Estimates from a network trained on simulations for materials that may not exist (not calculations):

With ML-r2SCAN with HSE06's shift, we obtain for non-crystalline Sn₂₆Ge₉Ag₃₈Te₂₇ (remark: a learned potential made the glass; this method failed a lab check) a predicted Tauc band gap of 0.59 eV.